Estimated by a model fitted to DFT

| Compound | Functional | Separation work [J/m^2] |
|---|---|---|
| SrF2 (110) with a ZnCr2O4 (100) overlayer | ML-estimated r2SCAN+rVV10 | 1.08 |